Estimates, from a fitted model

One useful number: Eu3CuO5 has an ML-estimated band gap E_g of 2.38 eV.